Surrogate-model predictions for real and hypothetical materials (not simulated directly).

[ML-r2SCAN] Li₃SmAs₂ in Pmn2₁: bulk modulus = 52 GPa